antifluorite Na2Te | ML-HSE06 | electronic permittivity: 3.90
monoclinic In10MgS6Se10 (Cm) | ML-r2SCAN | electronic permittivity by r2SCAN: 6.76
Mg3Zn2Hg3Se4S4 (P-1) | ML-HSEsol | electronic permittivity: 5.70
CoGe2I6 (P21/c) | ML-HSE06 | electronic permittivity: 6.41
tetragonal ordered Mg0.5Cd0.5S (P-4m2) | ML-r2SCAN | electronic permittivity by r2SCAN: 4.55
tetragonal Mg3Sb4Sn2 (P-421m) | ML-HSE06 | electronic permittivity: 13.9
monoclinic Cu2Fe7Ge5O28Ti4 (C2/c) | ML-r2SCAN+U and HSE06 | electronic permittivity: 4.86
orthorhombic AgF16LiRb2Y4 (Cmcm) | ML-HSE06 | electronic permittivity: 2.19
AlGaS3 (Cmc21) | ML-HSE06 | electronic permittivity: 5.35
monoclinic Ca2Ge3S8 (C2/m) | ML-r2SCAN | electronic permittivity by r2SCAN: 6.43
orthorhombic CsCuF4Rb (Cmcm) | ML-HSE06 | electronic permittivity: 2.31
monoclinic BaGeTe2 (C2/c) | ML-HSE06 | electronic permittivity: 7.92
Au25CrO40 (P23) | ML-HSE06 | electronic permittivity: 6.58
monoclinic Al2Fe3O6Rh3S6 (Cc) | ML-r2SCAN | electronic permittivity by r2SCAN: 10.7
monoclinic GeIrLa3S7 (P21) | ML-HSE06 | electronic permittivity: 6.92
triclinic In2K2S5Te3Zn2Zr (P-1) | ML-r2SCAN | electronic permittivity by r2SCAN: 6.21
monoclinic La2O8PbTe (P21/c) | ML-r2SCAN | electronic permittivity by r2SCAN: 4.43
RbTlGa2Te3 (C2/m) | ML-r2SCAN | electronic permittivity: 8.2
trigonal Al3BiKSb3Sn (P3m1) | ML-r2SCANh | electronic permittivity: 10.6
tetragonal Cs7F18Sb4Sr (P4/m) | ML-HSE06 | electronic permittivity: 2.58
rhombohedral As13GaRe6 (R3m) | ML-r2SCAN | electronic permittivity by r2SCAN: 20.4
monoclinic Li2O3Si (C2/m) | ML-PBE0 | electronic permittivity: 2.86
BaYCuFeO5 (P4mm) | ML-r2SCAN+U and HSE06 | electronic permittivity: 4.78
monoclinic N2PtSe2 (C2/m) | ML-r2SCAN | electronic permittivity by r2SCAN: 7.68